Formula	Symmetry	System	Functional	Result
K2PdF6	P-3m1	-	ML-r²SCAN shifted to the HSE06 gap	limiting efficiency of a 0.5-micrometre-thick solar cell based on the direct absorption spectrum 0.0 %
(110)-oriented CdP2 surface	Pna21	-	ML-r2SCAN	half the trace of the surface stress tensor (tensile positive) 0.04 N/m
BaCaPF	P4/nmm	at 300 K	ML-r2SCAN	anharmonic phonon linewidth as a percentage of phonon frequency (weighted by heat capacity) 2.66
Na2Nb2Si3O12	C2/c	-	ML-r2SCAN	infrared intensity I_IR of the strongest IR-active phonon 4169 km/mol